Surrogate-model predictions

alpha-Al2O3 (space group R-3c), Li_Al-Ti_Al complex by surrogate HSE06 (remark: shallow levels aren't counted) => ε(-2/-3) − E_V 7.37 eV
polar orthorhombic HfO2 (space group Pca21), Y-on-Hf substitution paired with Ba on the Hf sublattice at nearest-neighbour distance by ML-estimated HSE06 => binding energy for E_F pinned at the host's own trapped hole's level 0.15 eV
4H-SiC, nearest-neighbour pair of a single Pt atom replacing C and the C_Si substitutional defect by ML-HSE06 => complex binding energy with E_F at the conduction band's bottom 2.02 eV